Surrogate-model predictions for materials that may not exist (not calculations):

Formula  Symmetry  Method  Interband ε2 (1.25 eV)
Sn2Ir3AuSc3  #189  ML-r²SCAN  24.7
Zn3Ru2Sr  #191  ML-r²SCAN  25.6
Al8Si3SeO4  #166  ML-r²SCAN  5.62
Mg6GaAu  P4/mmm  ML-r²SCAN  40.8
Hf6InIr9Rh4  P21  ML-r²SCAN  32.1
Te2Ru3Ga  #123  ML-r²SCAN  19.0
RbAgSnBi2  P2  ML-r²SCAN  18.0
CoCrBaP2  #119  ML-r²SCAN  13.6
W2Ni5V5  #12  ML-r²SCAN  45.7
Cu3TeSe4  #121  ML-r²SCAN  15.2
Cu4NiLa  #187  ML-r²SCAN  28.1
TiNiAg  I4mm  ML-r²SCAN  23.1
LaYZr10CuAu4  P-4m2  ML-r²SCAN  38.3
Sn2Cu7GaMg2Sr  #62  ML-r²SCAN  33.1
Mo2Ta6Zr  #12  ML-r²SCAN  25.2
Ga2Au2MgY  #164  ML-r²SCAN  17.7
Sc3Zn8Ni6P4Rh2  #186  ML-r²SCAN  27.2
Zr2Pr3  #63  ML-r²SCAN  40.7
Sr3C2In2  #8  ML-r²SCAN  11.7
Ir5PdMo4  #123  ML-r²SCAN  44.1
SrZr2Nb  P4/mmm  ML-r²SCAN  28.5
BaPdMg2  #123  ML-r²SCAN  19.2
Pt2RhCa2  #71  ML-r²SCAN  20.5
Nd10Cu6BiS14  P-62m  ML-r²SCAN  5.13
Cu6Si5  #123  ML-r²SCAN  38.1
SnPd6Sb  #187  ML-r²SCAN  33.2
OsMnSi2  #119  ML-r²SCAN  19.2
Ga4AuCa  #63  ML-r²SCAN  47.1
AlY2Si2  #164  ML-r²SCAN  21.8
Pd3SnCo2Zr5Ba2  #123  ML-r²SCAN  22.4
Ru2NiCr2Ti2N  #160  ML-r²SCAN  37.4
BiY2Se  #166  ML-r²SCAN+rVV10  5.78